Note: every value here is a machine-learned estimate of the named method's result; none was calculated or measured. Some random noise has been added.

Checked the estimated r2SCAN segregation energy (best interface site versus semiconductor bulk, negative values favour pile-up) for Si on a host lattice site where ZrSi meets Ge(001) (remark: an idealized interface) and got -0.2 eV.
In the estimated HSE06 description of Re at a site normally held by Ge paired with Mn on the Ge sublattice at nearest-neighbour distance in Ge (Fd-3m), the neutral-pair binding energy (positive when the pair is more stable than its separate neutral parts) is 1.9 eV.
For a system consisting of a vacancy left by a missing Ge atom paired with the Nb_Ge substitutional defect at nearest-neighbour distance in SiGe, ordered as zinc blende (the real alloy is random) (remark: all defects neutral), the estimated HSE06 pair binding energy is 2.9 eV.
Entry for the Mo_B substitutional defect in the first coordination shell of S occupying one N site in BN (P63/mmc): estimated HSE06 pair dissociation energy (energy needed to split the neutral pair into isolated neutral defects) = 3.31 eV.
For the nearest-neighbour configuration of one N atom in place of a host O atom and Se occupying one O site in rutile TiO2 (remark: all defects neutral), we find the estimated HSE06 binding energy to be 1.04 eV.
In this work, the work of separation after relaxation for an interface holding 9.8 atoms of O per square nanometre between Sn(100) and PtSi(111) (MnP structure) (remark: not checked against measurements) at the estimated r2SCAN level is 0.3 J/m2.
For a system consisting of one Al atom in an interstitial position trapped by a vacancy with four Si on neighbouring lattice sites in germanium (remark: all defects neutral), the estimated HSE06 interstitial trapping energy is 6.1 eV.
Based on estimated HSE06, the pair stabilization energy (energy saved by combining two neutral defects into a neutral complex) for a pair of adjacent defects in BAs (F-43m) comprising S on the As sublattice and a single Mn interstitial is estimated at 1.0 eV.
Checked the estimated HSE06 defect-pair binding energy (all species neutral, positive for attraction) for an interstitial Li atom as a nearest neighbour of Mo occupying one Ca site in CaF2 and got 0.8 eV.
